According to ML-r²SCAN, Bi5NaNb4O18 [Cm] has an E_coh (SOC) of 5.18 eV atom⁻¹.